{"compound": "ML SnSe2 supported on CoSi2(111)", "method": "ML-r2SCAN+rVV10 with HSE06 band edges", "remark": "this method failed a lab check", "electron barrier [eV]": -0.02}
{"compound": "ML h-BN supported on Ag(111)", "method": "ML-r2SCAN+rVV10 with HSE06 band edges", "remark": "this method failed a lab check", "electron barrier [eV]": 2.67}
{"compound": "ML PdS2 supported on Ag(100)", "method": "ML-r2SCAN+rVV10 with HSE06 band edges", "remark": "this method failed a lab check", "electron barrier [eV]": 0.45}
{"compound": "ML HfS2 supported on Ni(111)", "method": "ML-r2SCAN+rVV10 with HSE06 band edges", "remark": "this method failed a lab check", "electron barrier [eV]": 0.36}
{"compound": "ML WS2 supported on Bi(0001)", "method": "ML-r2SCAN+rVV10 with HSE06 band edges", "remark": "this method failed a lab check", "electron barrier [eV]": 0.31}
{"compound": "monolayer GeSe on TiSe2", "method": "ML-r2SCAN+rVV10 with HSE06 band edges", "remark": "this method failed a lab check", "electron barrier [eV]": 1.80}
{"compound": "monolayer HfS2 on Ir(100)", "method": "ML-r2SCAN+rVV10 with HSE06 band edges", "remark": "this method failed a lab check", "electron barrier [eV]": 0.67}
{"compound": "ML antimonene supported on NiSi2(111)", "method": "ML-r2SCAN+rVV10 with HSE06 band edges", "remark": "this method failed a lab check", "electron barrier [eV]": 0.89}
{"compound": "ML PtTe2 supported on As(0001)", "method": "ML-r2SCAN+rVV10 with HSE06 band edges", "remark": "this method failed a lab check", "electron barrier [eV]": 0.44}
{"compound": "ML BiOCl supported on HfSiS", "method": "ML-r2SCAN+rVV10 with HSE06 band edges", "remark": "this method failed a lab check", "electron barrier [eV]": 0.08}
{"compound": "monolayer BiOI on TaSe2", "method": "ML-r2SCAN+rVV10 with HSE06 band edges", "remark": "this method failed a lab check", "electron barrier [eV]": 0.76}
{"compound": "ML WSi2N4 supported on Ag(100)", "method": "ML-r2SCAN+rVV10 with HSE06 band edges", "remark": "this method failed a lab check", "electron barrier [eV]": 0.61}
{"compound": "ML ZrSe2 supported on PtTe", "method": "ML-r2SCAN+rVV10 with HSE06 band edges", "remark": "this method failed a lab check", "electron barrier [eV]": 0.24}
{"compound": "ML BiOI supported on TaN(110)", "method": "ML-r2SCAN+rVV10 with HSE06 band edges", "remark": "this method failed a lab check", "electron barrier [eV]": -0.67}
{"compound": "monolayer α-In2Se3 (tetrahedral In down) on NiSi2(111)", "method": "ML-r2SCAN+rVV10 with HSE06 band edges", "remark": "this method failed a lab check", "electron barrier [eV]": 0.51}
{"compound": "ML h-BN supported on Co(0001)", "method": "ML-r2SCAN+rVV10 with HSE06 band edges", "remark": "this method failed a lab check", "electron barrier [eV]": 2.11}
{"compound": "ML α-In2Se3 (tetrahedral In down) supported on NbC(100)", "method": "ML-r2SCAN+rVV10 with HSE06 band edges", "remark": "this method failed a lab check", "electron barrier [eV]": 0.00}
{"compound": "ML ZrS2 supported on NbN(100)", "method": "ML-r2SCAN+rVV10 with HSE06 band edges", "remark": "this method failed a lab check", "electron barrier [eV]": 0.33}
{"compound": "ML Bi2Se3 supported on PdTe2", "method": "ML-r2SCAN+rVV10 with HSE06 band edges", "remark": "this method failed a lab check", "electron barrier [eV]": -0.56}
{"compound": "ML BiOI supported on PdBi2", "method": "ML-r2SCAN+rVV10 with HSE06 band edges", "remark": "this method failed a lab check", "electron barrier [eV]": -0.48}
{"compound": "monolayer MoSSe (S side down) on IrO2(110)", "method": "ML-r2SCAN+rVV10 with HSE06 band edges", "remark": "this method failed a lab check", "electron barrier [eV]": 1.15}
{"compound": "ML ZrNCl supported on Pb(100)", "method": "ML-r2SCAN+rVV10 with HSE06 band edges", "remark": "this method failed a lab check", "electron barrier [eV]": 0.17}
{"compound": "monolayer PtTe2 on W(110)", "method": "ML-r2SCAN+rVV10 with HSE06 band edges", "remark": "this method failed a lab check", "electron barrier [eV]": 1.06}
{"compound": "ML PdSe2 supported on Pt(100)", "method": "ML-r2SCAN+rVV10 with HSE06 band edges", "remark": "this method failed a lab check", "electron barrier [eV]": 0.96}
{"compound": "ML arsenene supported on ZrN(100)", "method": "ML-r2SCAN+rVV10 with HSE06 band edges", "remark": "this method failed a lab check", "electron barrier [eV]": 0.31}
{"compound": "monolayer GeS on Ir(110)", "method": "ML-r2SCAN+rVV10 with HSE06 band edges", "remark": "this method failed a lab check", "electron barrier [eV]": 0.91}
{"compound": "ML PtS2 supported on Sn(101)", "method": "ML-r2SCAN+rVV10 with HSE06 band edges", "remark": "this method failed a lab check", "electron barrier [eV]": 0.78}
{"compound": "ML SnSe supported on Ta(110)", "method": "ML-r2SCAN+rVV10 with HSE06 band edges", "remark": "this method failed a lab check", "electron barrier [eV]": 0.81}
{"compound": "ML MoS2 supported on As(01-12)", "method": "ML-r2SCAN+rVV10 with HSE06 band edges", "remark": "this method failed a lab check", "electron barrier [eV]": 0.40}
{"compound": "ML ZrNCl supported on NbS2", "method": "ML-r2SCAN+rVV10 with HSE06 band edges", "remark": "this method failed a lab check", "electron barrier [eV]": 1.65}
{"compound": "ML antimonene supported on W(111)", "method": "ML-r2SCAN+rVV10 with HSE06 band edges", "remark": "this method failed a lab check", "electron barrier [eV]": 1.14}
{"compound": "ML HfS2 supported on Ti(11-20)", "method": "ML-r2SCAN+rVV10 with HSE06 band edges", "remark": "this method failed a lab check", "electron barrier [eV]": 0.60}